Machine-learning estimates, not calculations

1. Na(110) on MoSi2(110): estimated r²SCAN+rVV10 (remark: this method has passed no lab check, and failed one on pairs that react) interfacial cleavage energy 1.2 J m⁻²
2. P6/mmm TiB2(10-12) on P6/mmm YCu5(10-10): estimated r²SCAN+rVV10 work of separation (WoS) 3.19 J m⁻²
3. Imm2 Cu2GeTe3(010) on P6222 TaGe2(0001): estimated r²SCAN+rVV10 work of separation (WoS) 1.3 J m⁻²
4. Pd(111) on CaZrO3(001): estimated r²SCAN+rVV10 (remark: this method failed a lab check: a work of adhesion's change between two substrates) interfacial cleavage energy 1.36 J m⁻²
5. Ir(111) on NiSi2(111): estimated r²SCAN+rVV10 (remark: this method has passed no lab check, and failed one on pairs that react) interfacial cleavage energy 4.25 J m⁻²
6. P-4m2 CdZnTe2(112) [zincblende (110)] on I-42d AgAlTe2(110): estimated r²SCAN+rVV10 work of separation (WoS) 0.83 J m⁻²
7. Fd-3m LiGa(110) on Pm-3m CoGa(110): estimated r²SCAN+rVV10 work of separation (WoS) 2.06 J m⁻²
8. P213 PdGa(100) on Pm-3m LuMg(100): estimated r²SCAN+rVV10 work of separation (WoS) 3.02 J m⁻²
9. Pm-3m ScRh3(111) on Fm-3m Ir(111): estimated r²SCAN+rVV10 work of separation (WoS) 5.33 J m⁻²
10. R-3 BaSnF6(10-10) on Pca21 ZrO2(100): estimated r²SCAN+rVV10 work of separation (WoS) 1.24 J m⁻²
11. P63/mmc Ti2AlC(0001) on P63/mmc Nb4AlC3(0001): estimated r²SCAN+rVV10 work of separation (WoS) 4.97 J m⁻²
12. C2/c Cu6Sn5(001) on Cmcm La3TaO7(001): estimated r²SCAN+rVV10 (remark: this method failed a lab check: work of separation) work of separation (WoS) 1.17 J m⁻²